Properties predicted by machine learning for known or invented materials.

Q: What does ML-r2SCAN+rVV10 and r2SCAN give for cubic SiAs₄Se₈ (F-43m)?
A: The highest polar longitudinal optical phonon frequency is 386 cm-1.

Task: estimate the ML-DFT-r2SCAN result for RaCaMg2H8 (I-4).
Answer: highest polar longitudinal optical phonon frequency 1382 cm-1

Q: What does ML-r2SCAN+rVV10 and r2SCAN give for cubic Cs₃NbSe₄ (I-43m)?
A: The highest polar longitudinal optical phonon frequency is 327 cm-1.

Task: estimate the ML-r2SCAN+rVV10 and r2SCAN result for hexagonal Ba₃Sr₃Bi₂N₂ (P6₃/mmc).
Answer: highest polar longitudinal optical phonon frequency 385 cm-1

Q: What does ML-DFT-r2SCAN give for orthorhombic Ga₂GeO₅ (Cmcm)?
A: The highest polar longitudinal optical phonon frequency is 868 cm-1.

Task: estimate the ML-DFT-r2SCAN result for tetragonal Ba₂IO₅ (I4mm).
Answer: highest polar longitudinal optical phonon frequency 734 cm-1

Q: What does ML-DFT-r2SCAN give for rhombohedral Ta₃AsP₆O₂₄ (R3)?
A: The highest polar longitudinal optical phonon frequency is 1275 cm-1.

Q: What does ML-r2SCAN+U and HSE06 give for monoclinic Cu₂NiSO₆ (C2/c)?
A: The highest polar longitudinal optical phonon frequency is 999 cm-1.